crystal, space group, theory, lightness (L*)
Mn4IrAl, #38, ML-r2SCAN meta-GGA, 78
Li3MgSb4Ir6, #148, ML-r2SCAN meta-GGA, 75
Y5Sc2Co12Si12W8, #123, ML-r2SCAN meta-GGA, 77
Hg4Te3S, #160, ML-r²SCAN+rVV10, 67
BaSrAgZn, #12, ML-r2SCAN meta-GGA, 85
Ca7Al7Fe9Mo7Ir7Pt, P2/m, ML-r2SCAN meta-GGA, 78
Pt2Zn, I-42m, ML-r2SCAN meta-GGA, 83
NbGa5, #11, ML-r²SCAN+rVV10, 81
Sr3Mg2As4, #12, ML-r²SCAN+rVV10, 63
Eu5TiIr6, Immm, ML-r2SCAN meta-GGA, 77
Sc4Al3ZnGa2Ag, #129, ML-r2SCAN meta-GGA, 79
Ba2KSb, #63, ML-r²SCAN+rVV10, 62